Estimates for ideal, clean interfaces

At the ML-r2SCAN+rVV10 level, cubic HfW2(111) covered by hexagonal Re(0001) shows a work of separation of 5.73 J/m². According to ML-r2SCAN+rVV10, tetragonal HfH2(112) covered by cubic MgAg(110) has a work of separation of 2.14 J/m². According to ML-r2SCAN+rVV10, rhombohedral MoB2(01-12) covered by hexagonal NiAs(10-10) has a work of separation of 2.32 J/m². According to ML-r2SCAN+rVV10, Pm-3m NbO(100) on P63mc CdS(10-10) (remark: this method failed a lab check: work of separation) has a work of separation of 1.68 J/m².